Compound & Symmetry & Theory & Electron effective mass [mₑ] \\
\hline
monoclinic SrIn$_2$B$_2$Se$_7$ & P2$_1$, no. 4 & ML-r²SCAN+rVV10, without spin-orbit coupling, over all directions & 0.49 \\
CuMg2Nb2O8 & I-42m & ML-r2SCAN meta-GGA & 5.7 \\